formula  symmetry  theory  result
Sn7PtSe3S13  P-1  ML-hybrid DFT (HSE06)  optical dielectric constant 7.23
HfMoO4  P4/mmm  ML-r2SCAN+U and HSE06  optical dielectric constant 5.55
GdZn3As3  P6_3/mmc  ML-hybrid DFT (HSE06)  optical dielectric constant 12.7
In15WSe16S8  Cm  ML-DFT (r2SCAN)  electronic contribution to the dielectric constant from r2SCAN 5.41
Ca2YAgSe4  P2/m  ML-hybrid DFT (HSE06)  optical dielectric constant 6.05
TaOCl3  C2  ML-hybrid DFT (HSE06)  optical dielectric constant 3.56
FeGeMoO5  P-43m  ML-DFT (r2SCAN)  optical dielectric constant 5.74
sodium hexahydroxyplatinate (Na2Pt(OH)6)  P-3  ML-r2SCAN and r2SCAN+rVV10  optical dielectric constant 3.07